Pr3In2Bi11Te18Se6 (P21/m), (014) surface by ML-r²SCAN+rVV10 -> surface energy per unit area 0.4 J m⁻²
orthorhombic Y₃Nb₃Si₇ (Amm2, #38) by ML-DFT (r2SCAN) -> Drude plasma energy ħΩ_p 2.4 eV
NiIn3O6 (Pcca) by ML-r²SCAN+U -> effective hole mass 3.0 m_e
hexagonal Zr₄Al₃ (P6/mmm, #191), (10-12)-oriented surface by ML-DFT (r2SCAN) -> electron work function 3.8 eV
P4/nmm BiOBr(001) on I-42d CuAlTe2(001) by ML-r²SCAN+rVV10 (remark: this method failed a lab check) -> interface separation energy 0.2 J m⁻²
triclinic HfZrSb (P-1, #2) by ML-DFT (r2SCAN) -> E_form -0.6 eV atom⁻¹
cubic ordered Hf₂.₅Zr₀.₅Sc₃N₄ (Im-3, #204) by ML-r²SCAN+rVV10, quasi-harmonic to first order -> α_V/3 at 300 K (r2SCAN) 6 ppm/°C
cubic Ir (Fm-3m, #225), dilute limit of Sn doping by ML-DFT (r2SCAN) -> solution energy E_sol (elemental solute reference) 0.6 eV
tetragonal ScZrP₂ (I4₁/amd, #141) by ML-DFT (PBEsol) -> E_form -1.5 eV atom⁻¹
CuGaMoO5 (Pc) by ML-DFT (PBEsol) -> bulk modulus 112 GPa
NiAl (110) coating on BaWO₄ (001) by ML-r²SCAN+rVV10 with HSE06 band edges -> E_c − E_F at the interface 1.8 eV
a-B-N-H (42 at.% N and 7 at.% H, balance B, mass density 3.092 g cm⁻³) by ML-r²SCAN+rVV10 (remark: a learned potential made the glass) -> Young's modulus 558 GPa
Ti3Au2Al4 (I4/mmm) by ML-DFT (r2SCAN) -> bulk modulus 133 GPa
amorphous SiO₂/HfO₂ with a mixed-oxide dipole layer (75% Cs, 25% Li) by ML-DFT (r2SCAN) (remark: a learned potential made the glass; this method failed a lab check; the HfO2 is largely crystalline) -> V_th shift -2.05 V
orthorhombic Sm₂Si₂O₇ (Pnma, #62) by ML-HSE06, on the structure from r²SCAN -> high-frequency dielectric constant 3.0
LaNi3 on c-BN(110) by ML-r²SCAN with HSE06 band edges (remark: this method failed a lab check) -> E_c − E_F at the interface 2.3 eV
β-(Al₀.₃₇₅Ga₀.₆₂₅)₂O₃/β-Al₀.₂₅In₀.₂₅Ga₁.₅O₃ heterostructure (substrate: β-AlGaO₃(001)) by an ML model of a dielectric-dependent hybrid with spin–orbit coupling (remark: this method failed a lab check) -> VBO (first layer − the second layer) -0.1 eV
tetragonal Sc₁₂Mn₃Hf (P4/mmm, #123) by ML-DFT (r2SCAN) -> E_form 0.0 eV atom⁻¹
β-Al0.5Ga1.5O3/β-Al0.5In0.25Ga1.25O3 on β-Al1.5In0.5O3(−201) by an ML model of a dielectric-dependent hybrid with spin–orbit coupling (remark: this method failed a lab check) -> VBO (first layer − the second layer) -0.2 eV
CaMn2NiSe6 (P-6) by ML-r²SCAN+rVV10 -> predicted energy gap 0.0 eV
hexagonal Gd₄InN₂S (P-6m2, #187) by ML-DFT (r2SCAN) -> E_form -1.6 eV atom⁻¹
a-Si₀.₇₆Ga₀.₁₉Y₀.₀₅O₁.₈₈ by ML-r²SCAN+rVV10 (remark: a learned potential made the glass) -> Young's modulus 65 GPa
Cd (0001) coating on AlF₃ (11−20) by ML-r²SCAN+rVV10 with HSE06 band edges -> E_c − E_F at the interface 1.1 eV
KNaEr2Te2Se2 (P-1), interstitial Na, in the growth that favours it most by ML-r²SCAN with HSE06 band edges (remark: further charges may be stable) -> energy of defect formation with the Fermi level at the gap centre 0.2 eV